Estimates, from a fitted model

# ML-estimated linear thermal expansion coefficient [10⁻⁶/K]
Zn5HgS [P4/mmm, no. 123] | 19.9
KSrLaMo3O11 | 12.2
Ca2Te2O7 | 11.2
K6Zr2O7 | 20.0
K4MnSbO6 | 20.0
Ca4TbFe3O10 | 10.0
Ti3Si0.78Ge0.22C2 | 9.1
AsBCaO5 | 9.4
Ca0.95Fe0.05O | 12.8
TeWS | 7.7
EuVS4 | 12.9
HfO0.094C0.846 | 7.3
RbSiHS3 | 28.0
W(BrO)2 | 20.5
Ni0.29Co0.71Sc2O4 | 8.8
NiLu2O4 | 10.5
GaAs0.8Bi0.2 | 6.2
Sc4Hf3O12 | 8.2
CeMnSi4 | 11.7
LiN | 29.0
Be2NbN3 | 7.1
CsCHg2Br9 | 34.2
K0.08Li1.92MnO3 | 16.8
KInI4O12 | 28.1